Learned estimates of DFT results for possibly hypothetical materials (not calculations).

Calculations on Zr2Mn6Se5S5 [P1] with ML-r2SCAN and r2SCAN+rVV10 yield a high-frequency dielectric constant of 9.1.
With ML-DFT-r2SCAN, we obtain for crystalline MoTiC2 on amorphous Al2O3 (remark: a learned potential made the glass; this method failed a lab check) an effective work function (EWF) of 4.17 eV.
Calculations on NbCr12FeN6 [Cmce] with ML-DFT-r2SCAN yield a plasma energy of 1.72 eV.
Calculations on Ca11Zr3Mn2BN15 [P-1] with ML-DFT-HSE06 yield a predicted band gap E_g of 1.27 eV.
With an ML model of a learned potential, we obtain for melt-quenched amorphous Ga9As5Te86 a dens. of 5.65 g cm⁻³.
With ML-DFT-HSE06, we obtain for melt-quenched amorphous Sc0.46Si0.4Y0.14O1.236N0.309 (remark: a learned potential made the glass) a predicted band gap (tail states included) of 4.39 eV.
With ML-DFT-r2SCAN, we obtain for melt-quenched amorphous Ge6Sb18Se69S7 (remark: a learned potential made the glass) a dielectric constant κ (static) of 14.9.
Calculations on the (211) surface of Ni30WSi9 [C2/m] with ML-RPBE yield an E_ads(O) from RPBE of -0.48 eV.
With ML-r2SCAN+rVV10, we obtain for Ti-terminated Ti2AlN(0001) (211 MAX type) covered by Cr(110) (remark: this method failed a lab check) a work of interfacial separation per unit area of 4.76 J m⁻².
Calculations on TiCo4NiB2 [Pm] with ML-DFT-r2SCAN yield a bulk modulus B of 240 GPa.
Calculations on BaMgSnF6 [P312] with ML-DFT-r2SCAN yield an effective mass of electrons of 0.90 m_0.
Calculations on Ra4IrO6 [R-3c] with ML-DFT-r2SCAN yield an average linear thermal expansion coefficient at 300 K of 12.6 ppm/K.
Calculations on CdIn3O5F [I212121] with ML-r2SCAN and r2SCAN+rVV10 yield a high-frequency dielectric constant of 4.22.
With ML-r2SCAN+rVV10, we obtain for CsH2SBr [Pmma] a formation energy from the elements of -0.90 eV atom⁻¹.
Calculations on a single copper impurity atom in bcc tantalum with ML-DFT-r2SCAN yield an enthalpy of solution from the pure element of 0.69 eV.
With an ML model of the study of adsorption in HSE06 (starting from r2SCAN+rVV10's structures), we obtain for the (001) surface of Zr4NbRe3 [Pmmm] an adsorption energy E_ads of S at the HSE06 level of -3.73 eV.